Rough figures, taken from calculations and perturbed at random.

The binding energy (neutral pair from neutral constituents, positive if bound) obtained with approximate HSE06 for a pair made of a substitutional C impurity at the O site and a substitutional Sn impurity at the Si site (CO–SnSi) in α-quartz SiO2 (P3221) is 0.51 eV.
The value we adopt for the approximate r2SCAN+rVV10 with HSE06 band edges valence band discontinuity ΔEv (positive if higher in C) of orthorhombic BiTaO4(110) with a cubic C(111) overlayer is about 1.42 eV.
For reference, the approximate r2SCAN+rVV10 with HSE06 band edges conduction band discontinuity ΔEc (positive if higher in BaZnO2) for P3121 BaZnO2(10-10) on P63/mmc InGaO3(0001) is 1.23 eV.
The (2+/+) CTL above the VBM that approximate PBE0 assigns to a pair made of a substitutional Ga impurity at the Al site and an Al-site vacancy (GaAl–VAl) in alpha-Al2O3 (R-3c) (remark: Ga_Al–v_Al(+2) can rearrange into a lower defect; Ga_Al–v_Al(+1) can rearrange into a lower defect; Ga_Al–v_Al can rearrange into a lower defect) is about 0.90 eV.
The upper-bound migration barrier for 3D percolation that approximate r²SCAN assigns to N-vacancy-assisted migration of N-site F in WC-type TaN (P-6m2) is 5.48 eV.
Estimated (2+/+) CTL above the VBM for Al on Zr's site next to Ti on Hf's site in HfZrO4 (Pc, an ordered alloy) (remark: the host may rearrange around Al_Zr–Ti_Hf(+1); the host may rearrange around Al_Zr–Ti_Hf(+2)) (approximate PBE0): 1.41 eV.
If you need the binding energy (neutral pair from neutral constituents, positive if bound) for Ti on Mg's site next to a vacancy of O in MgO (Fm-3m), approximate HSE06 gives about 0.9 eV.
The entry for an interstitial chlorine atom at the interface of Al0.5Ga0.5As grown on (001)-oriented GaAs (1.56×10¹⁴ cm⁻²) records the approximate r²SCAN energy of an interstitial in GaAs away from the interface, relative to the main interface site as 0.29 eV.
With approximate r²SCAN, the segregation energy at the most favorable site for the Zr impurity in Pt at T = 850 K is about -0.3 eV.
Approximate HSE06 with spin–orbit coupling predicts the conduction band discontinuity ΔEc (positive if higher in In0.3125Al0.6875P) for In0.125Ga0.875As0.625P0.375/In0.3125Al0.6875P on In0.3125Al0.6875P(001) to be about 0.01 eV.
The approximate r2SCAN (Ansatz, relaxing) value of the segregation energy per point defect for the Σ5(310) grain boundary of W doped interstitially with Cl at site 3 is -3.69 eV.
